A fitted model's guesses for real and hypothetical materials

triclinic CaSm2YSi2Pd3 (space group P1) by ML-DFT-r2SCAN → average linear thermal expansion coefficient at 300 K 11.7 10⁻⁶/K